Surrogate-model predictions

polar orthorhombic HfO2, one Te atom in place of a host O atom directly beside As at a site normally held by O by estimated HSE06 (remark: shallow levels aren't counted) -> ε(+3/+1) referenced to the valence band edge 2.2 eV
bixbyite Y2O3, Ge substituting for Y with one Ag atom in place of a host Y atom as its nearest neighbour by ML-predicted HSE06 (remark: shallow levels aren't counted) -> thermodynamic +2/+1 level above the valence band 0.33 eV
InGaZnO4 [P2/m], complex of beryllium at an indium site and tantalum substituting for zinc, an ordered alloy by ML-estimated HSE06 (remark: shallow levels aren't counted) -> energy of the +2/+1 transition above the valence band top 2.73 eV
zinc-blende SiGe [F-43m], Sn on Ge's site next to Zn on Si's site, an ordered alloy by ML-predicted HSE06 (remark: shallow levels aren't counted) -> thermodynamic 0/-1 level above the valence band 0.17 eV
HfZrO4 [Pc], complex of Na on the Hf site and substitutional Sr on the Hf sublattice, an ordered alloy by estimated HSE06 (remark: shallow levels aren't counted) -> +1/0 charge-state transition energy above the VBM 0.76 eV
zinc-blende GaAs, single Mn atom replacing Ga in the first coordination shell of the Br_As substitutional defect by ML-estimated HSE06 (remark: shallow levels aren't counted) -> thermodynamic charge transition level (+1/-1) from the valence band 1.27 eV
beta-Si3N4 [P63/m], Ca_Si-S_N pair by ML-predicted HSE06 (remark: shallow levels aren't counted) -> (-1/-3) level measured from the valence band maximum 5.55 eV
ceria (CeO2), W_Ce-O_i pair by ML-predicted HSE06 (remark: shallow levels aren't counted) -> -1/-2 thermodynamic level (from VBM) 3.39 eV
alpha-Al2O3 [R-3c], O_Al-Sn_Al complex by estimated HSE06 (remark: shallow levels aren't counted) -> -3/-4 ionization level above the VBM 6.37 eV
4H-SiC, Mg substituting for Si in the first coordination shell of F at an interstitial site by estimated HSE06 (remark: shallow levels aren't counted) -> E(-1/-3) − E_VBM 2.28 eV
α-GaN, nearest-neighbor pair of a Te_N substitution and a Ca_Ga substitution by surrogate HSE06 (remark: shallow levels aren't counted) -> +1/0 ionization level above the VBM 0.93 eV
C [Fd-3m], C vacancy beside B on the C site by surrogate HSE06 (remark: shallow levels aren't counted) -> transition level above valence band (-2/-3) 4.78 eV
wurtzite BeO, Re_Be-F_i complex by surrogate HSE06 (remark: shallow levels aren't counted) -> position of the -1/-2 level above the VBM 7.84 eV
hafnon (HfSiO4), one Sn atom in place of a host Si atom with Nb occupying one Si site as its nearest neighbour by ML-HSE06 (remark: shallow levels aren't counted) -> transition level above valence band (-1/-2) 5.6 eV
rock-salt MgO, C_O substitutional defect in the first coordination shell of a single Mg vacancy by ML-estimated HSE06 (remark: shallow levels aren't counted) -> transition level above valence band (-1/-2) 3.76 eV
A-type La2O3, complex of a single Zn atom replacing La and an interstitial O atom at nearest-neighbour separation by ML-estimated HSE06 (remark: shallow levels aren't counted) -> ε(-3/-5) above the valence band maximum 5.12 eV